# Neural-network predictions for possibly hypothetical materials

crystal & space group & theory & spin-splitting coefficient α for conduction electrons [eV Å] \\
\hline
orthorhombic AgInHfS₄ & Imma & ML-r²SCAN + SOC & 0.0000 \\